- gold (111) contact to Th2N2Te (103): ML-r2SCAN+rVV10 with HSE06 band edges (remark: this method failed a lab check) Schottky barrier to the conduction band 1.54 eV
- LuIr2 (111) contact to aluminum titanate (010): ML-r2SCAN+rVV10 with HSE06 band edges (remark: this method failed a lab check) Schottky barrier to the conduction band 0.52 eV
- HoRh (110) contact to rhombohedral barium titanate (11-20): ML-r2SCAN+rVV10 with HSE06 band edges (remark: this method failed a lab check; 4f levels left out) Schottky barrier to the conduction band 0.19 eV
- tantalum nitride (10-10) (P-6m2) contact to trigonal silica (10-10): ML-r2SCAN+rVV10 with HSE06 band edges (remark: this method failed a lab check) Schottky barrier to the conduction band 3.67 eV